Task: estimate the ML-r2SCAN with HSE06 band edges result for Ga on Ge's site in Ge2ON2 [Cmc21] (remark: further charges may be stable).
Answer: transition level above valence band (+1/0) 0.44 eV

Task: estimate the ML-HSE result for a selenium vacancy in SiSe2 [Ibam, orthorhombic] (remark: further charges may be stable).
Answer: transition level above valence band (+1/0) 0.18 eV

Task: estimate the ML-HSE result for a phosphorus vacancy in ordered AlAs0.5P0.5 [R3m, rhombohedral] (remark: further charges may be stable).
Answer: transition level above valence band (+1/0) 1.37 eV

Task: estimate the ML-r2SCAN+rVV10 with HSE06 band edges result for La on Ba's site in Ba2CaAl2P4 [C2/m] (remark: further charges may be stable).
Answer: transition level above valence band (+1/0) 0.97 eV

Task: estimate the ML-HSE result for an oxygen vacancy in C12H14N2OS [P-1, triclinic] (remark: further charges may be stable).
Answer: transition level above valence band (+1/0) 0.47 eV

Task: estimate the ML-HSE result for C on O's site in AlGeO3 [P-31m] (remark: further charges may be stable).
Answer: transition level above valence band (+1/0) 1.70 eV

Q: What does ML-HSE give for Cl on O's site in Ba5ZnO6 [C2/m] (remark: further charges may be stable)?
A: The transition level above valence band (+1/0) is 3.41 eV.

Task: estimate the ML-HSE result for oxygen-site iodine in alpha-Mo3Bi2O12 (remark: further charges may be stable).
Answer: transition level above valence band (+1/0) 2.79 eV

Q: What does ML-DD-RSH-CAM give for gallium-site iron in Ga2CuAsS2 [I-4m2, tetragonal] (remark: further charges may be stable)?
A: The transition level above valence band (+1/0) is 0.01 eV.

Task: estimate the ML-r2SCAN with HSE06 band edges result for holmium-site zirconium in HoAgO2 [Pna21, orthorhombic] (remark: further charges may be stable; 4f levels left out).
Answer: transition level above valence band (+1/0) 2.46 eV

Q: What does ML-HSE give for copper-site magnesium in CdCuAgSiTe4 [I-4, tetragonal] (remark: further charges may be stable)?
A: The transition level above valence band (+1/0) is 1.13 eV.

Task: estimate the ML-HSE result for cadmium-site holmium in Cd2Mg2TeSe3 [C2, monoclinic] (remark: further charges may be stable; 4f levels left out).
Answer: transition level above valence band (+1/0) 2.35 eV